Estimates, from a fitted model

# ML-estimated static dielectric constant ε_s
Sr<sub>2</sub>ScNbCe<sub>0.0144</sub>Pr<sub>0.0016</sub>O<sub>6.032</sub> is 40.7
Gd2MnCuO6 is 19.1
Hf<sub>0.83</sub>Y<sub>0.17</sub>O<sub>1.943</sub> is 20.7
N<sub>4</sub>Zn<sub>4</sub>Zr is 18.8
AgMoNaS<sub>4</sub> is 10.3
O<sub>8</sub>PbZr<sub>3</sub> is 25.3
Y<sub>2</sub>Se<sub>3</sub> (diyttrium triselenide) is 14.2
Ni0.24Co0.76Cr2O4 is 11.2